Estimates, from a fitted model

For each compound: ML-estimated fusion temperature [kelvin]; ML-estimated formation enthalpy [eV per atom]; ML-estimated total thermal conductivity [W m⁻¹ K⁻¹]; ML-estimated hardness [gigapascals]; ML-estimated shear modulus [GPa]
CeK8O6 [R-3] 1197, -1.92, 2.0, 1.72, 21
Fe1.1Cr0.9S3 1356, -0.70, 3.6, 2.79, 35
CeNa2H3I8 552, -1.02, 0.66, 0.85, 5.4
Lu2Gd 1703, -0.13, 9, 0.86, 27
selenium(II) bromide 384, -0.21, 1.0, 0.57, 5.8
Si3PI15 426, -0.29, 0.55, 0.90, 5.0
monoclinic Ca2B5Fe3 [C2, No. 5] 1729, -0.32, 11, 12.8, 76
Na2KP 943, -0.46, 1.7, 1.25, 15
Co1.25Al1.75O4 2195, -2.70, 8, 15.1, 90
Fe5Lu3O12 1914, -2.56, 5.8, 11.8, 74
Al2Li2GeS6 1150, -1.18, 2.7, 3.27, 20
SiTiIr 2247, -1.00, 6.5, 10.7, 110
SrZrSe3 1602, -1.84, 0.9, 2.30, 29
SrY2MnSb2Te8 1215, -0.95, 0.70, 1.24, 20
HfCeSi2 2139, -0.83, 7.6, 7.1, 64
Zn(NO3)2 555, -0.63, 2.0, 1.23, 11
PdCs3Br5 758, -1.54, 0.61, 0.63, 5.0
Cs3SbI6 769, -1.15, 0.30, 0.474, 5.2
TiCa 1232, 0.07, 26, 0.82, 17
MnS3Si 1202, -0.95, 2.9, 2.65, 23
GaCu 760, -0.13, 69, 3.66, 49
GdAu0.99Cu0.01 1789, -0.81, 18, 1.82, 30
EuCs3Br6 927, -2.08, 0.72, 0.73, 5.5
InAlMnSe4 1289, -0.85, 1.8, 2.16, 18
IO 456, -0.22, 2.2, 1.52, 10
BF 186, -1.80, 5.1, 2.19, 5.0
Ag3CeH3Br9 544, -0.91, 0.46, 0.81, 6.3
Mn3LiC13SN19 766, 0.06, 5.3, 3.24, 15
PCuS2 802, -0.29, 2.0, 3.11, 29
Sn2Ba5As6 1397, -1.02, 1.0, 2.65, 22
Ga9Au8Dy26 1413, -0.69, 3.2, 3.48, 29
Mn1.3Zn0.7Sb 1000, -0.16, 7.3, 2.49, 28